Machine-learning estimates, not calculations

Q: What does ML-r2SCAN+rVV10 give for palladium(001) deposited on zinc blende-type boron nitride (110) (remark: this method failed its lab check)?
A: The separation work is 1.85 J/m².

Task: estimate the ML-r2SCAN+rVV10 result for thorium mononitride (111) covered by LaRu₂(111).
Answer: ideal work of separation (W_sep) 2.35 J/m²

Q: What does ML-r2SCAN+rVV10 give for zirconium silicon selenide (001) covered by PdGa(100)?
A: The ideal work of separation (W_sep) is 0.89 J/m².

Q: What does ML-r2SCAN+rVV10 give for Fm-3m HoTe(100) on I4/mmm ZrH2(101)?
A: The ideal work of separation (W_sep) is 1.2 J/m².

Q: What does ML-r2SCAN+rVV10 give for potassium tantalate (100) covered by Ir₃Si₄(100) (remark: this method failed a lab check: work of separation)?
A: The ideal work of separation (W_sep) is 1.26 J/m².

Q: What does ML-r2SCAN+rVV10 give for tantalum digermanide (0001) covered by sodium(110)?
A: The ideal work of separation (W_sep) is 1.17 J/m².

Task: estimate the ML-r2SCAN+rVV10 result for Ni₃Ge(100) covered by YGe₃(021).
Answer: ideal work of separation (W_sep) 3.81 J/m²

Q: What does ML-r2SCAN+rVV10 give for scandium(0001) deposited on tantalum disilicide (101̄1) (remark: this method has passed no lab check, and failed one on pairs that react)?
A: The separation work is 3.32 J/m².

Task: estimate the ML-r2SCAN+rVV10 result for PdCoO₂(011̄5) covered by dinickel boride (110).
Answer: ideal work of separation (W_sep) 3.53 J/m²

Q: What does ML-r2SCAN+rVV10 give for thallium(0001) deposited on ruthenium dioxide (101) (remark: this method has passed no lab check, and failed one on pairs that react)?
A: The separation work is 1.05 J/m².

Task: estimate the ML-r2SCAN+rVV10 result for AgYTe₂(100) covered by silver metasilicate (001).
Answer: ideal work of separation (W_sep) 1.95 J/m²

Task: estimate the ML-r2SCAN+rVV10 result for NbAu₂(112̄0) covered by iron(110).
Answer: ideal work of separation (W_sep) 4.71 J/m²

Task: estimate the ML-r2SCAN+rVV10 result for iron carbide (010) covered by ruthenium dioxide (100).
Answer: ideal work of separation (W_sep) 4.62 J/m²

Q: What does ML-r2SCAN+rVV10 give for Pm-3m ScRh3(110) on Pm-3m KMgH3(100) (remark: this method failed a lab check: work of separation)?
A: The ideal work of separation (W_sep) is 1.05 J/m².

Q: What does ML-r2SCAN+rVV10 give for lead iodide (0001) covered by Cs₂HgO₂(110)?
A: The ideal work of separation (W_sep) is 0.22 J/m².

Task: estimate the ML-r2SCAN+rVV10 result for Li(110) on Ga2O3(100) (β-gallia structure) (remark: this method failed a lab check: a work of adhesion's change between two substrates).
Answer: separation work 1.5 J/m²